BaSi2Y2O8 (Pnma), at a temperature of 300 K
functional: ML-r²SCAN
median heat-carrier speed: 2.89 km/s

Zn2Au2Cl5F5 (Cmmm), at a temperature of 300 K
functional: ML-r²SCAN
median heat-carrier speed: 1.71 km/s

Ba2MgFe6SiTeO17 (R3m), at a temperature of 300 K
functional: ML-r2SCAN+U
median heat-carrier speed: 3.09 km/s

BaAs2O6 (P4_2/mnm), at a temperature of 300 K
functional: ML-r²SCAN
median heat-carrier speed: 3.01 km/s

Cu2As2O7 (C2/c), at 300 K
functional: ML-r²SCAN
median heat-carrier speed: 2.24 km/s

Cu6TaVS8 (F-43m), at a temperature of 300 K
functional: ML-r²SCAN
median heat-carrier speed: 2.16 km/s

Sm2Sn2S5 (P-3m1), at a temperature of 300 K
functional: ML-r2SCAN+rVV10
median heat-carrier speed: 1.83 km/s

Mg2Zn2Se2SO (R3m), at a temperature of 300 K
functional: ML-r²SCAN
median heat-carrier speed: 2.53 km/s

RbFrO (P4/nmm), at 300 K
functional: ML-r2SCAN+rVV10
median heat-carrier speed: 1.49 km/s

NiGeF6 (P-31c), at 300 K
functional: ML-r²SCAN
median heat-carrier speed: 3.07 km/s

Dy2ZrGeTeO6 (P2_1/c), at a temperature of 300 K
functional: ML-r²SCAN
median heat-carrier speed: 2.45 km/s

Mg2SbN3 (Cmc21), at 300 K
functional: ML-r²SCAN
median heat-carrier speed: 3.70 km/s

ScHfAuO6 (P-31c), at a temperature of 300 K
functional: ML-r²SCAN
median heat-carrier speed: 2.67 km/s

Sc3Cu3Bi4O12 (P6_3/mmc), at a temperature of 300 K
functional: ML-r²SCAN
median heat-carrier speed: 2.14 km/s

Hg2InY3S8 (R-3m), at a temperature of 300 K
functional: ML-r²SCAN
median heat-carrier speed: 1.83 km/s

BaCu2F7 (C2/c), at a temperature of 300 K
functional: ML-r²SCAN
median heat-carrier speed: 2.24 km/s

Ca3SnSe4 (Pmmm), at a temperature of 300 K
functional: ML-r2SCAN+rVV10
median heat-carrier speed: 2.13 km/s

Y3AlN4 (R-3m), at a temperature of 300 K
functional: ML-r²SCAN
median heat-carrier speed: 3.88 km/s

SrSc2Se4 (P4/mbm), at a temperature of 300 K
functional: ML-r²SCAN
median heat-carrier speed: 2.17 km/s

KAlO2 (R-3m), at a temperature of 300 K
functional: ML-r²SCAN
median heat-carrier speed: 4.78 km/s

Cu2CdSiTe2Se2 (Fmm2), at 300 K
functional: ML-r²SCAN
median heat-carrier speed: 1.91 km/s

Na8Fe7CoS16 (Fm-3), at a temperature of 300 K
functional: ML-r2SCAN+rVV10
median heat-carrier speed: 2.32 km/s

Ca2MnSe3 (P-3m1), at a temperature of 300 K
functional: ML-r2SCAN+rVV10
median heat-carrier speed: 2.26 km/s

AgInTm4Te8 (C2), at a temperature of 300 K
functional: ML-r2SCAN+rVV10
median heat-carrier speed: 1.46 km/s

Ba3SnTe4 (P4/mmm), at a temperature of 300 K
functional: ML-r2SCAN+rVV10
median heat-carrier speed: 1.50 km/s

CuZnSnO4 (Imma), at a temperature of 300 K
functional: ML-r²SCAN
median heat-carrier speed: 3.09 km/s

YAlSiO5 (P2_1/c), at a temperature of 300 K
functional: ML-r²SCAN
median heat-carrier speed: 4.05 km/s

Rb2Cd(SeO3)2 (R-3m), at a temperature of 300 K
functional: ML-r²SCAN
median heat-carrier speed: 2.06 km/s

Rb2CaGeO4 (I-42m), at a temperature of 300 K
functional: ML-r²SCAN
median heat-carrier speed: 2.28 km/s

K6InAs3 (P2_1/m), at a temperature of 300 K
functional: ML-r2SCAN+rVV10
median heat-carrier speed: 1.72 km/s

CaNb2Ga4O11 (Cmcm), at a temperature of 300 K
functional: ML-r²SCAN
median heat-carrier speed: 3.12 km/s

Sr2FeSbS6 (P2_1/c), at a temperature of 300 K
functional: ML-r2SCAN+U
median heat-carrier speed: 2.34 km/s